Neural-network predictions for real and hypothetical materials (not calculations).

Q: What does ML-r²SCAN give for monoclinic intermetallic Zn3Ga12Ru (No. 7)?
A: The net magnetic moment is 0.000 μB/atom.

Task: estimate the ML-r²SCAN+U result for SrMn3O(PO4)3 (P21/m).
Answer: predicted least direct gap 0.99 eV

Task: estimate the ML-r²SCAN result for orthorhombic Na3TaCd2O6 (sodium tantalum cadmium oxide) (No. 24) (at 300 K).
Answer: lattice thermal conductivity (c) 2.90 W/(m K)

Q: What does ML-r²SCAN+rVV10 give for hexagonal LiBaAs (lithium barium arsenide) (No. 187) (at 300 K)?
A: The lattice thermal conductivity is 4.3 W/(m K).

Q: What does ML-r²SCAN give for orthorhombic intermetallic ErAuAl (No. 62)?
A: The reflectance (450 nm) is 44.3 %.

Q: What does ML-r²SCAN give for Ca6MgZn2 (Immm)?
A: The interband ε2 (1.5 eV) is 12.0.

Q: What does ML-r²SCAN give for cubic intermetallic PuSc3 (No. 221)?
A: The lowest plasmon is 11.9 eV.

Task: estimate the ML-r²SCAN result for orthorhombic NiPtS2 (nickel platinum sulfide) (No. 53) (at 300 K).
Answer: lattice thermal diffusivity 21.9 mm²/s

Q: What does ML-r²SCAN shifted to the HSE06 gap give for rhombohedral KBi(SO4)2 (No. 148)?
A: The refractive index at 589 nm (across c) is 1.76.

Task: estimate the ML-r²SCAN result for Ba5Mg4Ga4 (I4/m).
Answer: interband ε2 (0.75 eV) 32.2

Task: estimate the ML-r²SCAN result for HfMoGe (Imma).
Answer: Young's modulus 243 GPa

Task: estimate the ML-r²SCAN result for orthorhombic HfVB4 (hafnium vanadium boride) (No. 71).
Answer: permittivity at 633 nm (ε2) 17.9